ML estimates for materials that may not exist (not simulated directly).

With an ML model of a dielectric-dependent hybrid with spin–orbit coupling, we obtain for AgTaO3/BiAl0.25Sc0.75O3 on LaScO3(001) (remark: this method failed a lab check) a hole barrier from the first layer into the second of -0.12 eV. Calculations on MgBa2 (space group I4/mmm) with ML-PBEsol with spin–orbit coupling yield a resistivity at 300 K of 57 μΩ cm. With ML-r2SCAN meta-GGA, we obtain for a dilute Ga dopant in Pt (space group Fm-3m) a heat of solution from its element of -1.84 eV. Calculations on an InxAl1−xAs (x = 0.8125)/InxAl1−xP (x = 0.75) heterostructure, pseudomorphic on GaSb(001) with ML-HSE06 with spin–orbit coupling (remark: this method failed a lab check) yield an electron barrier from the first layer into the second of 0.50 eV. Calculations on melt-quenched amorphous S71Ba29 with ML-r2SCAN with HSE06's shift (remark: a learned potential made the glass; this method failed a lab check) yield a predicted Tauc gap of 2.73 eV. With an ML model of a dielectric-dependent hybrid with spin–orbit coupling, we obtain for a β-Al0.5In0.25Ga1.25O3/β-Al1.5In0.25Ga0.25O3 heterostructure, pseudomorphic on β-AlGaO3(001) (remark: this method failed a lab check) a hole barrier from the first layer into the second of 0.37 eV. Calculations on Na(110) on Al2O3(11−20) (corundum structure) with ML-r2SCAN+rVV10 with HSE06 band edges yield an electron barrier of 2.29 eV. With ML-HSE06 hybrid DFT, we obtain for MgSrAsF (space group Pca21) a predicted band gap of 2.46 eV. Calculations on Cu on N's site in RbCuN (space group P21/c) with ML-r2SCAN with HSE06 band edges (remark: further charges may be stable) yield a transition level above valence band (+1/0) of 0.52 eV. With ML-r2SCAN+rVV10, we obtain for HgCdNaBr5 (space group P3m1) (remark: without LO-TO splitting) a highest zone-center phonon of 218 cm-1. Calculations on GaZn2Rh (space group P21/m) with ML-r2SCAN meta-GGA yield a predicted band gap of 0.00 eV. With ML-r2SCAN meta-GGA, we obtain for a-Fe69B16Nb15 (remark: a learned potential made the glass) a density of 7.66 g/cm³. Calculations on BiLi6RbO6 (space group R-3m) with ML-r2SCAN meta-GGA yield a hole mass of 2.43 m_e. With ML-r2SCAN meta-GGA, we obtain for the (010) surface of BaVO2(TaO4) (space group P21/c) (from the bulk band edges) an ionization potential of 6.82 eV. Calculations on Au20Sn42Nb7Ba5 (space group P-31m) with ML-r2SCAN meta-GGA yield a shear modulus of 28.5 GPa. Calculations on a LaxY1−xInO3 (x = 0.5)/BiAlxSc1−xO3 (x = 0.5) heterostructure, pseudomorphic on PbZr0.75Sn0.25O3(001) with an ML model of a dielectric-dependent hybrid with spin–orbit coupling (remark: this method failed a lab check) yield a hole barrier from the first layer into the second of -0.49 eV.